Rough figures, taken from calculations and perturbed at random

Within approximate DFT-HSE06, a defect pair of indium at the gallium position and antisite arsenic on the gallium sublattice in zinc-blende gallium arsenide is found to have an E$_{bind}$ for As$_{Ga}^{+1}$ + In$_{Ga}^{0}$ ⇌ (As$_{Ga}$-In$_{Ga}$)$^{+1}$ (positive = bound) of -0.25 eV.

Within approximate DFT-HSE06, a defect pair of nitrogen at the oxygen position and gallium at the germanium position in argutite (germanium dioxide) is found to have an E$_{bind}$ for Ga$_{Ge}^{-1}$ + N$_{O}^{-1}$ ⇌ (Ga$_{Ge}$-N$_{O}$)$^{-2}$ (positive = bound) of -0.44 eV.

A defect pair of interstitial oxygen and phosphorus at the carbon position in 4H-silicon carbide was studied in approximate DFT-HSE06, where its E$_{bind}$ for Fermi energy at the conduction band edge (positive = bound) equals 0.64 eV.

Within approximate DFT-HSE06, a defect pair of antisite silicon on the nitrogen sublattice and magnesium at the silicon position in beta-silicon nitride is found to have an E$_{bind}$ for Mg$_{Si}^{-2}$ + Si$_{N}^{-1}$ ⇌ (Mg$_{Si}$-Si$_{N}$)$^{-3}$ (positive = bound) of -1.21 eV.

Within approximate DFT-HSE06, a defect pair of lanthanum at the hafnium position and boron at the silicon position in hafnium silicate (I4$_{1}$/amd) is found to have an E$_{bind}$ for B$_{Si}^{0}$ + La$_{Hf}^{-1}$ ⇌ (B$_{Si}$-La$_{Hf}$)$^{-1}$ (positive = bound) of 0.59 eV.

Ti on Mo's site next to a vacancy of S in 2H-MoS2 (P63/mmc) was studied in approximate DFT-HSE06, where its E$_{bind}$ for neutral defects (positive = bound) equals 0.44 eV.

Within approximate DFT-HSE06, Hf on In's site next to a vacancy of In in bixbyite In2O3 (Ia-3) (remark: the host may rearrange around Hf_In–v_In(+1)) is found to have an E$_{bind}$ for Fermi energy at mid-gap (positive = bound) of 0.37 eV.

Within approximate DFT-HSE06, F on O's site next to Ge on Si's site in alpha-quartz SiO2 (P3221) is found to have an E$_{bind}$ for Fermi energy at the valence band edge (positive = bound) of 0.13 eV.

Within approximate DFT-HSE06, a defect pair of interstitial hydrogen and nitrogen at the oxygen position in rutile tin dioxide (P4$_{2}$/mnm) is found to have an E$_{bind}$ for neutral defects (positive = bound) of 3.09 eV.

Within approximate DFT-HSE06, a defect pair of an oxygen vacancy defect and fluorine at the oxygen position in bromellite (beryllium oxide) is found to have an E$_{bind}$ for F$_{O}^{0}$ + Vac$_{O}^{0}$ ⇌ (F$_{O}$-Vac$_{O}$)$^{0}$ (positive = bound) of 1.16 eV.

A defect pair of rhenium at the tungsten position and phosphorus at the selenium position in 2H-tungsten diselenide was studied in approximate DFT-HSE06 (remark: the donor level of Re_W is probably too deep), where its E$_{bind}$ for neutral defects (positive = bound) equals 1.7 eV.

Within approximate DFT-HSE06, a defect pair of an oxygen vacancy defect and gallium at the aluminum position in alpha-alumina (R-3c) is found to have an E$_{bind}$ for Ga$_{Al}^{0}$ + Vac$_{O}^{0}$ ⇌ (Ga$_{Al}$-Vac$_{O}$)$^{0}$ (positive = bound) of 1.03 eV.

A defect pair of interstitial hydrogen and chlorine at the sulfur position in sphalerite (zinc sulfide) was studied in approximate DFT-HSE06, where its E$_{bind}$ for Cl$_{S}^{+1}$ + H$_{i}^{-1}$ ⇌ (Cl$_{S}$-H$_{i}$)$^{0}$ (positive = bound) equals 1.02 eV.

Within approximate DFT-HSE06, a defect pair of a native oxygen interstitial and zirconium at the lanthanum position in A-type lanthanum oxide is found to have an E$_{bind}$ for Zr$_{La}^{+1}$ + O$_{i}^{-2}$ ⇌ (Zr$_{La}$-O$_{i}$)$^{-1}$ (positive = bound) of 1.02 eV.

Si on In's site next to Zn on In's site in zinc-blende InP (F-43m) was studied in approximate DFT-HSE06, where its E$_{bind}$ for neutral defects (positive = bound) equals 0.79 eV.

As on C's site next to Be on C's site in C (Fd-3m) was studied in approximate DFT-HSE06, where its E$_{bind}$ for As$_{C}^{+1}$ + Be$_{C}^{0}$ ⇌ (As$_{C}$-Be$_{C}$)$^{+1}$ (positive = bound) equals 2.72 eV.

Within approximate DFT-HSE06, a defect pair of magnesium at the hafnium position and aluminum at the zirconium position in HZO (Pc) (alloy with ordered site occupancy) (remark: Al_Zr–Mg_Hf can rearrange into a lower defect) is found to have an E$_{bind}$ for Fermi energy at mid-gap (positive = bound) of -0.04 eV.

Within approximate DFT-HSE06, Al on Sc's site next to Mg on Sc's site in cubic Sc2O3 (Ia-3) is found to have an E$_{bind}$ for Al$_{Sc}^{0}$ + Mg$_{Sc}^{-1}$ ⇌ (Al$_{Sc}$-Mg$_{Sc}$)$^{-1}$ (positive = bound) of -0.39 eV.

Within approximate DFT-HSE06, a defect pair of niobium at the hafnium position and fluorine at the oxygen position in monoclinic hafnium oxide is found to have an E$_{bind}$ for F$_{O}^{+1}$ + Nb$_{Hf}^{0}$ ⇌ (F$_{O}$-Nb$_{Hf}$)$^{+1}$ (positive = bound) of -0.29 eV.

A defect pair of interstitial hydrogen and substitutional indium in diamond-cubic germanium (Fd-3m) was studied in approximate DFT-HSE06, where its E$_{bind}$ for Fermi energy at the valence band edge (positive = bound) equals 0.49 eV.

Within approximate DFT-HSE06, a defect pair of interstitial fluorine and gallium at the zirconium position in monoclinic zirconia (P2$_{1}$/c) (remark: F_i can rearrange into a lower defect) is found to have an E$_{bind}$ for Ga$_{Zr}^{-1}$ + F$_{i}^{-1}$ ⇌ (Ga$_{Zr}$-F$_{i}$)$^{-2}$ (positive = bound) of 0.87 eV.

A defect pair of antisite zinc on the gallium sublattice and lithium at the zinc position in IGZO (P2/m) (alloy with ordered site occupancy) was studied in approximate DFT-HSE06, where its E$_{bind}$ for neutral defects (positive = bound) equals -0.09 eV.

Within approximate DFT-HSE06, a defect pair of magnesium at the aluminum position and magnesium at the aluminum position in 2H-aluminum nitride is found to have an E$_{bind}$ for Fermi energy at the conduction band edge (positive = bound) of -0.96 eV.

Within approximate DFT-HSE06, a defect pair of lithium at the zinc position and indium at the zinc position in zinc-blende ZnSe is found to have an E$_{bind}$ for In$_{Zn}^{+1}$ + Li$_{Zn}^{-1}$ ⇌ (In$_{Zn}$-Li$_{Zn}$)$^{0}$ (positive = bound) of 0.55 eV.